Estimates, from a fitted model

compound | ML-estimated polycrystalline Young's modulus [GPa]
Ni3Mo3N 326
Ti2Ta3C2N3 454
Ta0.97Cr0.03C0.98 502